formula & symmetry & method & plasma energy [eV] \\
\hline
VMnNi₆ & P4/mmm & ML-r2SCAN meta-GGA & 2.8 \\
ScCu₄Al & F4̄3m & ML-r2SCAN meta-GGA & 1.8 \\
Hf5Sb & C2/m & ML-r2SCAN meta-GGA & 3.0 \\
Co₈ScS₈ & Fm3̄m & ML-r2SCAN meta-GGA & 1.7 \\
Ti5V10Zn4C6 & Fddd & ML-r2SCAN meta-GGA & 1.7 \\
Sr₅Ga₁₂Sn₈Ir₅ & Pm & ML-r2SCAN meta-GGA & 2.8 \\
Zr4Ta2Ga3N3 & C2/c & ML-r2SCAN meta-GGA & 3.2 \\
Ti2TaRu3 & Imma & ML-r2SCAN meta-GGA & 4.3 \\
La₂CoSb₄ & P4̄m2 & ML-r²SCAN+rVV10 & 3.6 \\
SrAg2AuIn & Imm2 & ML-r2SCAN meta-GGA & 5.5 \\
RhTiSe₂ & Pmna & ML-r²SCAN+rVV10 & 2.4 \\
Lu₂TlZnSiNi & Cmcm & ML-r2SCAN meta-GGA & 3.5 \\